# Surrogate-model predictions (not calculations)

At the ML-r2SCAN+rVV10 with HSE06 band edges level, P-421m BaSe3(001) on Fd-3m Si(110) shows a valence offset (film less substrate) of -0.70 eV. At the ML-r2SCAN+rVV10 with HSE06 band edges level, a cubic MgRh₂O₄(111)/trigonal MgAl₂C₂(10-11) junction shows a valence offset (film less substrate) of -2.03 eV. At the ML-r2SCAN+rVV10 with HSE06 band edges level, Fm-3m Mg2Si(110) on C2/c Ba2ZnO3(010) shows a valence offset (film less substrate) of 1.94 eV. At the ML-r2SCAN+rVV10 with HSE06 band edges level, a cubic Lu₂Sn₂O₇(110)/rhombohedral RbNdSe₂(0001) junction (remark: 4f levels left out) shows a valence offset (film less substrate) of -2.72 eV. According to ML-r2SCAN+rVV10 with HSE06 band edges, R-3m GaGeTe(0001) on P-6m2 InSe(0001) has a valence offset (film less substrate) of 0.91 eV. According to ML-r2SCAN+rVV10 with HSE06 band edges, a cubic MnSe(100)/hexagonal AgAlO₂(10-10) junction has a valence offset (film less substrate) of 2.01 eV. According to ML-r2SCAN+rVV10 with HSE06 band edges, a cubic NdPdBi(110)/orthorhombic FeAs₂(101) junction (remark: 4f levels left out) has a valence offset (film less substrate) of 0.63 eV. According to ML-r2SCAN+rVV10 with HSE06 band edges, a tetragonal CuBS₂(101)/orthorhombic FeAs₂(101) junction, fit 2 has a valence offset (film less substrate) of -0.42 eV. At the ML-r2SCAN+rVV10 with HSE06 band edges level, a trigonal BaZnO₂(10-10)/cubic Ge(110) junction, fit 3 shows a valence offset (film less substrate) of -2.79 eV. According to ML-r2SCAN+rVV10 with HSE06 band edges, a cubic BAs(110)/rhombohedral Ba₃V₂O₈(0001) junction has a valence offset (film less substrate) of 0.33 eV. At the ML-r2SCAN+rVV10 with HSE06 band edges level, an orthorhombic Rh₂O₃(100)/cubic LiF(100) junction shows a valence offset (film less substrate) of 4.27 eV. At the ML-r2SCAN+rVV10 with HSE06 band edges level, a cubic BeTe(110)/tetragonal MgF₂(100) junction shows a valence offset (film less substrate) of 6.86 eV. According to ML-r2SCAN+rVV10 with HSE06 band edges, a tetragonal TeO₂(101)/trigonal SrSb₂O₆(11-20) junction has a valence offset (film less substrate) of 1.33 eV. At the ML-r2SCAN+rVV10 with HSE06 band edges level, a monoclinic AlNbO₄(110)/cubic PbS(110) junction shows a valence offset (film less substrate) of -3.22 eV. At the ML-r2SCAN+rVV10 with HSE06 band edges level, Pnma YF3(101) on F-43m SiC(100), fit 2 shows a valence offset (film less substrate) of -5.91 eV. According to ML-r2SCAN+rVV10 with HSE06 band edges, a cubic RbCl(110)/trigonal SrMg₂N₂(0001) junction has a valence offset (film less substrate) of -4.08 eV. At the ML-r2SCAN+rVV10 with HSE06 band edges level, a cubic ScN(100)/tetragonal MgF₂(100) junction shows a valence offset (film less substrate) of 6.55 eV. According to ML-r2SCAN+rVV10 with HSE06 band edges, P42/mmc PtS(101) on I-42d CdSnP2(110) has a valence offset (film less substrate) of 0.07 eV. At the ML-r2SCAN+rVV10 with HSE06 band edges level, R-3c Ba3W2O9(11-20) on C2/m Ga2O3(100) shows a valence offset (film less substrate) of 1.05 eV. At the ML-r2SCAN+rVV10 with HSE06 band edges level, a cubic LaAlO₃(110)/monoclinic Bi₂Se₃O₁₀(100) junction shows a valence offset (film less substrate) of 0.88 eV. According to ML-r2SCAN+rVV10 with HSE06 band edges, an orthorhombic ThS₂(001)/tetragonal CuGaS₂(110) junction has a valence offset (film less substrate) of -0.37 eV. According to ML-r2SCAN+rVV10 with HSE06 band edges, a rhombohedral KLaO₂(10-14)/TiO₂(100) (P4₂/mnm) junction has a valence offset (film less substrate) of 2.06 eV. According to ML-r2SCAN+rVV10 with HSE06 band edges, a tetragonal CdZnTe₂(100) [zincblende (110)]/cubic Rb₃AuO(110) junction has a valence offset (film less substrate) of -1.08 eV. According to ML-r2SCAN+rVV10 with HSE06 band edges, I4/mmm Bi2O2Se(101) on I4/mmm BaO2(001) has a valence offset (film less substrate) of 1.11 eV.